These calculated values have been blurred a little, so none is exact

approximate r2SCAN predicts that vacancy-assisted F on O sites (with V_O), q = +1 in rutile GeO2 has a migration barrier (in all three dimensions) of 3.54 eV. approximate HSE06 predicts that interstitially diffusing Pd in the 0 charge state in rhombohedral LiTaO3 (remark: In r2SCAN a form with the displaced host atom further from the guest, or the host further rearranged, lies up to 0.4 eV below the lowest compact form) has a kinetic barrier to long-range diffusion (within the (0 0 1) plane) of 0.53 eV. approximate r2SCAN gives Mo atom at an interstitial site with charge +2 in GaN (wurtzite, unpaired electrons: 2) a migration barrier (within the (0 0 1) plane) of 0.57 eV. approximate r2SCAN gives Si(i) carrying total charge +2 in zinc-blende AlAs (remark: At the highest saddle the closed shell isn't the lowest electronic state) a migration barrier (in all three dimensions) of 1.6 eV. approximate r2SCAN gives Y on Ga moving with a neighbouring V_Ga in charge state -3 in GaSb in F-43m (zinc-blende) (remark: The lowest form's or the saddle's largest moves, in the smaller cell and then in HSE06, add up to over 0.8 Å, so HSE06's value is less sure) a kinetic barrier to long-range diffusion (in all three dimensions) of 1.66 eV. approximate r2SCAN gives interstitial H atoms in CoSi2 (fluorite-type) a migration barrier (in all three dimensions) of 0.12 eV. approximate HSE06 predicts that Ar in interstitial configuration, q = 0 in La2O3 in P-3m1 (hexagonal) has a migration barrier (within the (0 0 1) plane) of 0.22 eV. approximate r2SCAN gives S on O moving with a neighbouring V_O carrying total charge 0 in zircon, ZrSiO4 (remark: At the highest saddle the closed shell isn't the lowest electronic state) a migration enthalpy (in all three dimensions) of 4.56 eV. approximate r2SCAN predicts that the O_Se–V_Se complex with charge 0 in bulk 2H-WSe2 has a migration enthalpy (within the (0 0 1) plane) of 3.51 eV. approximate r2SCAN predicts that Ni migration by the interstitial mechanism in CdTe in F-43m (zinc-blende, charge +1, unpaired electrons: 1) (remark: The search reached its limit of time before it had tried every likely hop, so a lower path is likelier than usual) has a diffusion barrier (in all three dimensions) of 0.05 eV. approximate r2SCAN gives Bi_Si + V_Si complex with charge +1 in SiC in P63mc (4H, unpaired electrons: 2) a hopping barrier for long-range diffusion (within the (0 0 1) plane) of 6.78 eV.